Learned estimates of DFT results for possibly hypothetical materials (not simulated directly)

With ML-r²SCAN+rVV10, we obtain for VGeSe3 in P-31m (at 300 K) a phonon thermal conductivity of 10.2 W/m-K.
With ML-r²SCAN+rVV10, we obtain for Ba2 Cs4 La4 S1 Te9 in No. 2 (at 300 K) a phonon thermal conductivity of 1.03 W/m-K.
With ML-r²SCAN+rVV10, we obtain for La2InSbN2 in P-31m (at 300 K) a phonon thermal conductivity of 3.8 W/m-K.
Calculations on Se4 Si1 Sn1 in No. 112 (at 300 K) with ML-r²SCAN+rVV10 yield a phonon thermal conductivity of 2.04 W/m-K.
With ML-r2SCAN, we obtain for Al1 O6 Sc1 Tl2 in No. 99 (at 300 K) a phonon thermal conductivity of 5.5 W/m-K.
With ML-r²SCAN+U, we obtain for Al2 F9 Fe1 in No. 164 (at 300 K) a phonon thermal conductivity of 8.9 W/m-K.
With ML-r²SCAN+rVV10, we obtain for Ba1 Sb2 Sr1 Zn1 in No. 36 (at 300 K) a phonon thermal conductivity of 1.28 W/m-K.
Calculations on K2 Mn1 S2 in No. 72 (at 300 K) with ML-r²SCAN+rVV10 yield a phonon thermal conductivity of 1.88 W/m-K.
With ML-r2SCAN, we obtain for As1 Ca4 O1 P1 in No. 107 (at 300 K) a phonon thermal conductivity of 2.31 W/m-K.
Calculations on P1 Rh1 S1 in No. 198 (at 300 K) with ML-r2SCAN yield a phonon thermal conductivity of 44 W/m-K.
With ML-r2SCAN, we obtain for Al4 F13 O1 Sb1 Zn1 in No. 36 (at 300 K) a phonon thermal conductivity of 1.95 W/m-K.
Calculations on Mg2 O1 S1 in No. 122 (at 300 K) with ML-r²SCAN+rVV10 yield a phonon thermal conductivity of 19.8 W/m-K.
With ML-r2SCAN, we obtain for Ba1 K9 O4 S9 V3 in No. 43 (at 300 K) a phonon thermal conductivity of 0.53 W/m-K.
With ML-r2SCAN, we obtain for K1 La1 Se1 Te1 in No. 129 (at 300 K) a phonon thermal conductivity of 2.94 W/m-K.
With ML-r2SCAN, we obtain for Cu2InFeSe4 in I-4 (at 300 K) a phonon thermal conductivity of 6.3 W/m-K.
Calculations on As4 Cu1 Li8 Mg2 Te1 in No. 148 (at 300 K) with ML-r2SCAN yield a phonon thermal conductivity of 1.84 W/m-K.